Estimated by a model fitted to DFT

Crystal	Method	Remark	Interface separation energy [J/m^2]
Cmcm Zr3AlN(001) grown on R-3 CaPdF6(01-12)	ML-predicted r2SCAN+rVV10	this method failed a lab check: work of separation	6.85
I4/mcm Ta2Ni(110) on P63mc BeO(11-20)	ML-predicted r2SCAN+rVV10	this method failed a lab check: work of separation	1.62